Crystal  Space group  Case  Theory  Migration energy [eV]
LiHfFeAs  F-43m  Li migration by the vacancy mechanism, charge: 2, path: the easiest  ML-r2SCAN+rVV10 on a learned potential's paths  0.88